- Y2CdGe2 [P4/mbm]: ML-r²SCAN Debye temperature θD from the average phonon frequency 258 K
- Cs4MnCl6 [I4/m]: ML-r2SCAN+U+rVV10 m*h,∥c 11.1 m₀
- Ti5IrSb2 [P-4m2]: ML-r²SCAN log-log slope of magnetic moment versus volume 3.43
- P212121 KAs(001) on F-43m AlP(111)A, fit 2: ML-r2SCAN+rVV10 with HSE06 band edges conduction band offset ΔEc (positive if lower in AlP) 0.52 eV
- RbO [P-1]: ML-r²SCAN E_coh 2.93 eV/atom
- Ca6HoGa(BO3)6 [R-3]: ML-r2SCAN shifted to the HSE06 gap real part of the refractive index for E ∥ c at 589 nm 1.74
- Sr2CdHg2Te5 [I-4m2]: ML-r2SCAN+rVV10 effective mass of conduction electrons within the a–b plane 0.125 m₀
- Ir5GeSb [P4/mmm]: ML-r²SCAN net magnetization 0.000 μ_B/atom
- Sc5VCu5SbO18 [P21/c]: ML-r2SCAN+rVV10 shifted to the HSE06 gap linear absorption coefficient (direct transitions, 589 nm) 0.0 per μm
- V5NiRh4 [Pmmm]: ML-r²SCAN minimum plasma frequency 3.54 eV
- Na3AlTe3 [I41/a]: ML-r2SCAN+rVV10 CB1–CB2 separation 0.17 eV
- BaSm2MnSe5 [I4/mcm]: ML-r²SCAN constant-volume specific heat (Cv, 298 K) 0.243 J/(g K)
- Rh2VAu2 [Pnma]: ML-r2SCAN+rVV10 unsigned degree of spin polarisation at EF 0.4 %
- Mg4Ag11Cd [P4mm]: ML-r²SCAN E_coh 2.59 eV/atom
- LiBi2RuO6 [P21/c]: ML-HSE06 estimated minimum direct energy gap 1.53 eV
- SrCaZnAs2 [Cmc2_1]: ML-r2SCAN+rVV10 mean phonon frequency 145 cm⁻¹